# Neural-network predictions for known or invented materials (not first-principles results)

At the ML-r2SCAN+rVV10 with HSE06 band edges level, trivanadium silicide (110) [Pm-3n]/barium selenide (100) [Fm-3m] (remark: this method failed a lab check) shows an electron barrier of 0.2 eV.
According to ML-r2SCAN+rVV10 with HSE06 band edges, trinickel boride (010) [Pnma]/GST124(0001) [R-3m] (remark: this method failed a lab check) has an electron barrier of 0.1 eV.
At the ML-r2SCAN+rVV10 with HSE06 band edges level, ruthenium dioxide (100) [P42/mnm]/SiC2N4(100) [Pn-3m] (remark: this method failed a lab check) shows an electron barrier of 4.0 eV.
At the ML-r2SCAN+rVV10 with HSE06 band edges level, copper(111) [Fm-3m]/neodymium oxybromide (001) [P4/nmm] (remark: this method failed a lab check; 4f levels left out) shows an electron barrier of 1.8 eV.